1. rhombohedral CrCu2Si4Ag3F32 (space group R-3m, no. 166): ML-r2SCAN+rVV10 predicted band gap with spin-orbit coupling 0.16 eV